Estimates, from a fitted model

# ML-estimated compression modulus [GPa]; ML-estimated enthalpy of formation [eV atom⁻¹]; ML-estimated total thermal conductivity [W/(m K)]; ML-estimated Debye θ [K]; ML-estimated Young modulus [gigapascals]
LiClO3 27.4 -0.78 1.71 350 38.6
GdTbO3 146 -3.82 2.25 400 184
Ni7C3 215 0.07 22.5 430 193
NbC0.482B0.482 280 -0.76 48.9 690 473
MgFePtRh (P63/mmc) 167 -0.44 36.7 290 163
In7Rh3 106 -0.41 22.1 270 130
HfSe3S8 13.8 -0.38 1.52 170 22.2